{"compound": "ScTi3Re2C5", "space_group": "Pnma", "method": "ML-GGA-PBEsol", "estimated band-gap energy [eV]": 0.00}
{"compound": "V3ZnIn3N6", "space_group": "P-43m", "method": "ML-r2SCAN+rVV10", "E_form [eV per atom]": -0.52}
{"compound": "Ba2PdGa2Si3S12", "space_group": "I4/mcm", "system": "(100) face", "method": "ML-r²SCAN", "ionization potential (IP) [eV]": 5.84}
{"compound": "ZrNbCAs", "space_group": "P4/nmm", "method": "ML-r²SCAN", "estimated band-gap energy [eV]": 0.00}
{"compound": "CuAu8As", "space_group": "P-31m", "method": "ML-r²SCAN", "estimated band-gap energy [eV]": 0.00}
{"compound": "crystalline V3Y on amorphous ZrO2 with 4.5 O/nm² between them", "method": "ML-r²SCAN", "remark": "a learned potential made the glass; this method failed a lab check", "Φm,eff [eV]": 3.47}
{"compound": "As2B11P", "space_group": "Cm", "system": "(010) face", "method": "ML-r²SCAN", "E_surf [J/m2]": 2.56}
{"compound": "PbPr2Si2S8", "space_group": "Cc", "method": "ML-r²SCAN", "effective mass of holes [m0]": 3.3}